Estimated by a model fitted to DFT

crystal & space group & system & theory & remark & result \\
\hline
rutile SnO2 & P42/mnm & Al on Sn's site next to interstitial Li & ML-predicted hybrid DFT (HSE06) & - & binding energy (positive if they attract) (between neutral defects) 2.81 eV \\
hexagonal gallium nitride & - & P–K defect pair (P$_{N}$–K$_{Ga}$) & ML-hybrid DFT (HSE06) & - & binding energy (positive if they attract) (between neutral defects) 0.78 eV \\
ordered Hf$_{0.5}$Zr$_{0.5}$O$_{2}$ & Pc & Ti–In defect pair (Ti$_{Hf}$–In$_{Zr}$), modeled as an ordered alloy & estimated hybrid DFT (HSE06) & - & binding energy (positive if they attract) (between neutral defects) 0.2 eV \\
YOF & R-3m & Ti migration by the interstitial mechanism, rhombohedral, charge +4 & surrogate DFT (r2SCAN) & - & migration barrier 2.24 eV \\
cubic calcium fluoride & - & F–Be defect pair (F$_{i}$–Be$_{i}$) & surrogate hybrid DFT (HSE06) & shallow levels aren't counted & transition level below conduction band (+1/-1) 2.15 eV \\
monoclinic gallium oxide & - & Li–Hf defect pair (Li$_{i}$–Hf$_{Ga}$) & ML-hybrid DFT (HSE06) & - & binding energy (positive if they attract) (Hf_Ga(+1) + Li_i(+1) → Hf_Ga–Li_i(+2)) -0.39 eV \\
anatase titanium dioxide & - & Na–Co defect pair (Na$_{i}$–Co$_{i}$) & ML-hybrid DFT (HSE06) & - & binding energy (positive if they attract) (Co_i(+3) + Na_i(+1) → Co_i–Na_i(+4)) -0.16 eV \\
α-quartz silica & - & Li–H defect pair (Li$_{i}$–H$_{i}$) & estimated hybrid DFT (HSE06) & - & binding energy (positive if they attract) (H_i(+1) + Li_i(+1) → H_i–Li_i(+2)) -1.15 eV \\